Sr3SnS4 (space group I-43m), (100) surface, from the bulk band edges by ML-HSE06 → VBM depth below vacuum 4.3 eV
potassium in platinum at 550 K by ML-r2SCAN → grain-boundary segregation free energy ΔG_seg -1.3 eV
NaSr₃Ti₅As₃Se₂₁ (space group Cmc2₁) by ML-HSE06 → predicted Eg 1.4 eV
sulvanite-type Cu₃VSe₄(110) on tetragonal InGaSb₂(100) [zincblende (110)] by ML-r²SCAN+rVV10 with HSE06 band edges → valence band offset of the film with respect to the substrate -0.7 eV